Estimates, from a fitted model

# ML-estimated melting point [K]; ML-estimated hardness [GPa]; ML-estimated characteristic Debye temperature [K]; ML-estimated formation enthalpy [eV atom⁻¹]; ML-estimated thermal conductivity [W/(m K)]
Mo4As3: 1764 8.0 400 -0.29 14.8
Sc0.04Ga1.96O3: 1981 13.4 560 -2.3 9.7
Ni3La2P5: 1657 6.7 400 -1.0 10.2
Sb2Rh3S2: 1333 4.94 280 -0.53 4.33
Fe2Se3: 1050 1.77 210 -0.35 3.04
Sr5Mn3Sn4: 1409 2.21 220 -0.49 1.65
PdSb2F12: 570 2.61 230 -2.2 2.08
Re3Nb: 2769 7.0 300 -0.06 20.9
ScBr3: 1009 0.93 170 -2.0 1.70
Ba5Bi3: 1535 1.16 140 -1.1 0.88
Cr5Ge3 (P6_3/mcm): 1457 5.01 440 -0.12 2.71
CrGeB: 1511 9.9 590 -0.20 11.6
CsSn2I5: 645 0.438 110 -0.8 0.368
Li3In3Te6Pt2Se4: 981 1.54 180 -0.60 0.95
Cu12P4S13: 1021 2.85 240 -0.32 0.98
Rb2SI6: 719 0.73 110 -0.68 0.57
NiVB: 1930 15.3 700 -0.55 21.2
Cd0.24Sr0.76F2: 1535 1.86 360 -3.8 2.22
AlGd: 1540 3.22 280 -0.48 10.5
RhGaSe3 (Pnma): 1185 3.37 240 -0.62 3.07
MgNa2Ge5O12: 1355 7.2 480 -2.1 2.94
Ti2H2S3: 1243 4.13 450 -1.1 2.83
YbCs3Cl6: 1048 0.98 150 -2.5 0.82
Mn0.1275Fe0.0425ZrSe2: 1609 2.64 230 -1.4 2.45